{"formula": "LaSc6Te8", "sg": "Fm-3m", "xc": "ML-r²SCAN+rVV10", "ratio of absorption cross-section to particle volume for a small sphere suspended in water at wavelengths of 700 to 1350 nm [μm²/μm³]": 16.7}
{"formula": "Zr4BSe5", "sg": "C2/m", "xc": "ML-r²SCAN", "ratio of absorption cross-section to particle volume for a small sphere suspended in water at wavelengths of 700 to 1350 nm [μm²/μm³]": 4.30}
{"formula": "GePt2Se3", "sg": "P-3m1", "xc": "ML-r²SCAN+rVV10", "ratio of absorption cross-section to particle volume for a small sphere suspended in water at wavelengths of 700 to 1350 nm [μm²/μm³]": 5.23}
{"formula": "ZrAl2TeMoPd9", "sg": "Imma", "xc": "ML-r²SCAN", "ratio of absorption cross-section to particle volume for a small sphere suspended in water at wavelengths of 700 to 1350 nm [μm²/μm³]": 4.30}
{"formula": "La5VIr2", "sg": "Pbam", "xc": "ML-r²SCAN", "ratio of absorption cross-section to particle volume for a small sphere suspended in water at wavelengths of 700 to 1350 nm [μm²/μm³]": 4.81}
{"formula": "Ca2Ni4Al3Ge", "sg": "P-4m2", "xc": "ML-r²SCAN", "ratio of absorption cross-section to particle volume for a small sphere suspended in water at wavelengths of 700 to 1350 nm [μm²/μm³]": 4.76}
{"formula": "Zr4SiC2S", "sg": "P-6m2", "xc": "ML-r²SCAN", "ratio of absorption cross-section to particle volume for a small sphere suspended in water at wavelengths of 700 to 1350 nm [μm²/μm³]": 5.50}
{"formula": "Mg2Pt7GaGe3", "sg": "I-4m2", "xc": "ML-r²SCAN", "ratio of absorption cross-section to particle volume for a small sphere suspended in water at wavelengths of 700 to 1350 nm [μm²/μm³]": 4.08}